These calculated values have been blurred a little, so none is exact

1. monoclinic zirconium oxide, Ti-vacancy pair (TiZr–VO): approximate DFT-HSE06 binding energy (positive if they attract) (Ti_Zr(-1) + v_O(+1) → Ti_Zr–v_O(0)) 0.91 eV
2. 4H-carborundum [P6_3mc, #186], Sc-Sc pair (ScSi–ScSi): approximate DFT-HSE06 binding energy (positive if they attract) (between neutral defects) 0.08 eV
3. baddeleyite-type hafnium dioxide, Al-Sr pair (AlHf–SrHf): approximate DFT-HSE06 (remark: the host may rearrange around Al_Hf–Sr_Hf(-1); the host may rearrange around Sr_Hf(0)) binding energy (positive if they attract) (Al_Hf(-1) + Sr_Hf(0) → Al_Hf–Sr_Hf(-1)) 1.67 eV
4. beta-trisilicon tetranitride, Ge-Hf pair (GeSi–HfSi): approximate DFT-HSE06 binding energy (positive if they attract) (between neutral defects) -0.88 eV
5. wurtzite gallium(III) nitride, Ca-vacancy pair (CaGa–VGa): approximate DFT-HSE06 (remark: Ca_Ga–v_Ga(-4) may not be converged; Ca_Ga–v_Ga can rearrange into a lower defect) binding energy (positive if they attract) (Fermi level at the conduction band's bottom) -0.32 eV
6. alpha-quartz SiO2 [P3221], Mg on Si's site next to a vacancy of O: approximate DFT-HSE06 (remark: the host may rearrange around Mg_Si–v_O(+2); a lower state of Mg_Si–v_O(+2) may be missing; Mg_Si–v_O(+2) may not be converged; the host may rearrange around Mg_Si(0)) binding energy (positive if they attract) (Mg_Si(0) + v_O(+2) → Mg_Si–v_O(+2)) 2.74 eV
7. gallium(III) antimonide-I, Si-vacancy pair (SiSb–VGa): approximate DFT-HSE06 (remark: Si_Sb–v_Ga can rearrange into a lower defect) binding energy (positive if they attract) (Si_Sb(-1) + v_Ga(-2) → Si_Sb–v_Ga(-3)) -1.06 eV
8. c-elemental silicon, C-N pair (C_{i}–N_{i}): approximate DFT-HSE06 binding energy (positive if they attract) (C_i(0) + N_i(0) → C_i–N_i(0)) 4.05 eV
9. beta-gallia, Li-N pair (LiGa–NO): approximate DFT-HSE06 binding energy (positive if they attract) (Li_Ga(+1) + N_O(+2) → Li_Ga–N_O(+3)) 4.02 eV
10. cubic yttrium(III) oxide, Hf-vacancy pair (HfY–VY): approximate DFT-HSE06 (remark: the host may rearrange around Hf_Y–v_Y(+2); the host may rearrange around v_Y(+1)) binding energy (positive if they attract) (Hf_Y(+1) + v_Y(+1) → Hf_Y–v_Y(+2)) 0.51 eV
11. bixbyite indium sesquioxide, C-Ga pair (CO–GaIn): approximate DFT-HSE06 binding energy (positive if they attract) (Fermi level at the conduction band's bottom) 0.9 eV
12. wurtzite zinc(II) oxide, Li-N pair (LiZn–NO): approximate DFT-HSE06 (remark: a level of Li_Zn(0) may be missing; Li_Zn probably holds its hole too weakly here) binding energy (positive if they attract) (between neutral defects) 0.78 eV
13. diamond-cubic germanium, Al-Al pair (AlGe–AlGe): approximate DFT-HSE06 (remark: Al_Ge–Al_Ge(0) may not be converged) binding energy (positive if they attract) (Al_Ge(-1) + Al_Ge(-1) + 2 h⁺ → Al_Ge–Al_Ge(0)) -0.24 eV
14. InGaZnO4 (indium gallium zinc oxide) [P2/m, #10], vacancy-vacancy pair (VIn–VO), long-range-ordered alloy: approximate DFT-HSE06 (remark: the host may rearrange around v_In–v_O(+2); a lower state of v_In–v_O(+2) may be missing; the host may rearrange around v_In(0)) binding energy (positive if they attract) (v_In(0) + v_O(+2) → v_In–v_O(+2)) 1.23 eV
15. rocksalt magnesia, Sc-Ti pair (ScMg–TiMg): approximate DFT-HSE06 binding energy (positive if they attract) (Sc_Mg(+1) + Ti_Mg(0) → Sc_Mg–Ti_Mg(+1)) 0.31 eV
16. rutile GeO2 [P42/mnm], Al on Ge's site next to F on O's site: approximate DFT-HSE06 binding energy (positive if they attract) (between neutral defects) 4.26 eV